Estimated by a model fitted to DFT

Fd-3m TiW(110) [bcc (110)] on Pnma YF3(010) by ML-predicted r2SCAN+rVV10 (remark: this method failed a lab check: work of separation) → interfacial work of separation 1 J/m^2
orthorhombic phosphorus (010) covered by cubic V3Ge (100) by ML-predicted r2SCAN+rVV10 (remark: this method failed a lab check: work of separation) → interfacial work of separation 2.8 J/m^2
monoclinic tantalum diarsenide (20-1) covered by hexagonal zirconium (0001) by ML-predicted r2SCAN+rVV10 → interfacial work of separation 3.9 J/m^2
tetragonal Hf5Te4 (100) covered by cementite-type Cr3C (011) by ML-predicted r2SCAN+rVV10 → interfacial work of separation 2.1 J/m^2